Estimates, from a fitted model

Columns: ML-estimated bulk modulus [GPa]; ML-estimated volume per atom [Å³ per atom]; ML-estimated highest zone-center phonon frequency [meV]
Sm2MgPdO6 is 160, 11.80, 81.9
GeS<sub>4</sub>Sb<sub>2</sub> is 26.6, 24.2, 44.0
B<sub>2</sub>Cu<sub>2</sub>Nd is 126, 13.42, 80.1
P42nm Zr0.05Mg0.95B2H8 is 29.4, 9.98, 316
Ge<sub>2</sub>H<sub>2</sub>Mg<sub>4</sub>O<sub>9</sub> is 91, 10.19, 252
Al<sub>2</sub>CaGd<sub>2</sub>O<sub>7</sub> (#139) is 180, 11.04, 92.6
LaO<sub>4</sub>Pd<sub>2</sub> is 158, 12.92, 76.3
Ag<sub>3</sub>Er<sub>2</sub>LiO<sub>6</sub> is 109, 13.86, 79.6